# Neural-network predictions for real and hypothetical materials

Crystal  Space group  Functional  Minimum plasma frequency [eV]
Y2Au3Cd3  R3m  ML-DFT (r2SCAN)  4.60
Y4Mg3In  R-3m  ML-DFT (r2SCAN)  2.82
Sr13Bi5Au18  Cc  ML-DFT (r2SCAN)  1.16
Fe5Ge  Cmme  ML-DFT (r2SCAN)  4.62
Tm6AgSi  P4/mmm  ML-DFT (r2SCAN)  1.98
Hf3MoV8  R3m  ML-DFT (r2SCAN)  2.26
La5SbSe4  Immm  ML-r²SCAN+rVV10  4.11
Y5V5Sb6  Amm2  ML-DFT (r2SCAN)  1.05
Hf6Zr3N  Cmc2_1  ML-r²SCAN+rVV10  2.05
LaTa8Ga3Rh2Au  P2/m  ML-DFT (r2SCAN)  1.90
Ti2Cr3SiNi2  P2/m  ML-DFT (r2SCAN)  1.49
MgAu6Zn6  Immm  ML-DFT (r2SCAN)  5.60
MgZn9GaPd8  P-62m  ML-DFT (r2SCAN)  5.38
Ca3Pt2Zn  R-3c  ML-DFT (r2SCAN)  2.88
TaNb5AlSn  Pmm2  ML-DFT (r2SCAN)  2.90
La4Ru2Sc  Fdd2  ML-DFT (r2SCAN)  1.64